Calculated results with some random noise added

formula	symmetry	system	theory	result
β-Ga2O3	C2/m	In_Ga-Li_Ga complex	approximate HSE06	binding energy (attraction positive) for In_Ga(0) + Li_Ga(-2) → In_Ga–Li_Ga(-2) -0.11 eV
monoclinic HfO2	-	Sn_Hf substitutional defect as a nearest neighbour of an extra O atom between lattice sites	approximate HSE06	energy lowering upon pairing, Sn_Hf(0) + O_i(-2) → Sn_Hf–O_i(-2) -0.23 eV
4H-SiC	-	Be on Si's site next to P on C's site	approximate HSE06	pair binding energy for a Fermi level at the conduction band's bottom 2.04 eV